Surrogate-model predictions

When the (Sc(Hf)–Lu(Hf)) defect complex in ferroelectric orthorhombic hafnium dioxide is calculated with estimated HSE06, the binding energy (positive if they attract) (Lu_Hf(-1) + Sc_Hf(-1) → Lu_Hf–Sc_Hf(-2)) is -0.15 eV.